# Output of a DFT surrogate for materials that may not exist

crystal	space group	functional	static ε_r
C16H18BrNO2	P21	ML-r2SCAN and r2SCAN+rVV10	3.7
AgZnAsO4	I-4	ML-r2SCAN0	7
PbZr3O8	I-42m	ML-r2SCAN	66
TaYSr2O6	C2/m	ML-r2SCAN	30
In2B4Pb3O12	P42/mnm	ML-r2SCAN	16
In2ZnTeSe3	P1	ML-r2SCAN+rVV10	11
ZrLaAsO6	P312	ML-PBE0	20
TaHf3Ca23FrO32	Fmm2	ML-r2SCAN0	12
BeAg2GeTe4	I-4	ML-r2SCAN and r2SCAN+rVV10	13
Bi3S4Br	C2/m	ML-r2SCAN	43
MgPb3Se4	I-43m	ML-r2SCAN	91
Cu7Ca3SrF31	I4/mcm	ML-r2SCAN	7
Mg2WO7S	P21	ML-r2SCAN	6.0
GaSc2F9	Pnma	ML-r2SCAN and HSE06	7
Fe2O5	I422	ML-r2SCAN+U and HSE06	15
BaLaCuO5Ga	P4bm	ML-r2SCAN and HSE06	18